README: all listed values are machine-learned estimates of what the stated method would give and should not be cited as calculations or measurements. Some random noise has been added.

This section concerns an interstitial Pd atom at the interface between amorphous Sn0.6Zn0.4O1.6 and Si(100) (remark: an idealized interface; a learned potential made the glass), whose bulk-to-interface transfer energy (dopant energy at the best interface site minus that in the semiconductor) in ML-estimated r²SCAN is -0.08 eV.
[ML-estimated HSE] The E_bind (neutral pair from neutral constituents, > 0 is attractive) for a N_i-Fe_Si pair in zinc-blende SiGe (modeled as an ordered alloy) is about 1.7 eV.
In this work, the best-site segregation energy (interface minus semiconductor interior) for the Fe_i defect at the buried interface of LaSi2-covered Ge(100) (remark: an idealized interface) at the ML-estimated r²SCAN level is -2.3 eV.
Question: For interstitial Ag located at the Si(100)/Ti (hcp) boundary (remark: an idealized interface), what is the bulk-to-interface transfer energy (dopant energy at the best interface site minus that in the semiconductor) in ML-estimated r²SCAN? Answer: -2.5 eV.
For the complex formed when an interstitial Zr atom joins the SnV complex in Ge (remark: all defects neutral), the incremental interstitial binding energy at the ML-estimated HSE level of theory is 2.8 eV.
When the Ir(111)/B-terminated TiB2(0001) interface with 7.2e14 atoms/cm² of H (remark: not checked against measurements) is treated with ML-estimated r²SCAN, the work of separation is about 1.7 J m-2.
